# Learned estimates of DFT results for real and hypothetical materials

We ran ML-r²SCAN on intermetallic V₆WMo₂ in No. 69 and found that its G-modulus is 61 GPa.